Predictions of a model fitted to DFT for real and hypothetical materials

Formula  Symmetry  Functional  α_e
cubic B3Ga5O12  Ia-3d, no. 230  ML-r2SCAN  1.7
monoclinic Ca3Te2S  C2/c, no. 15  ML-r2SCAN+rVV10 and r2SCAN  1.4
CdSnSb2  I-42d  ML-r2SCAN+rVV10 and r2SCAN  0.031
monoclinic ordered LaIn1.5Ga1.5S6  Cc, no. 9  ML-r2SCAN+rVV10 and r2SCAN  1.6
triclinic K3NpMo2O10  P-1, no. 2  ML-r2SCAN  16
trigonal ordered CdTe0.2Se0.8  P3m1, no. 156  ML-r2SCAN+rVV10 and r2SCAN  0.37
orthorhombic Sr2ZnO3  Cmc21, no. 36  ML-r2SCAN  1.8
monoclinic KAgN2H4S2O6  P21, no. 4  ML-r2SCAN  4
monoclinic CsMg2F5  C2, no. 5  ML-r2SCAN  5
CaTiTeO6  P-31c  ML-r2SCAN  3.4
trigonal Cs5InTcBr5Cl7  P-31c, no. 163  ML-r2SCAN+rVV10 and r2SCAN  9
triclinic Ba3Al4O9  P-1, no. 2  ML-r2SCAN  2.8